Machine-learning estimates, not calculations

Calculations on interstitially diffusing Si [+2] in monoclinic HfO2 with ML-HSE06 yield a migration energy of 2.77 eV. With ML-estimated HSE06, we obtain for a vacancy left by a missing C atom immediately neighbouring Bi at a site normally held by Si in 4H-SiC a defect-pair binding energy for Bi_Si(+1) + v_C(+2) → Bi_Si–v_C(+3) of 0.48 eV. Calculations on the -1 state of vacancy-mediated As_Al (V_Al partner) in θ-Al2O3 with ML-estimated r2SCAN yield a diffusion barrier of 3.28 eV.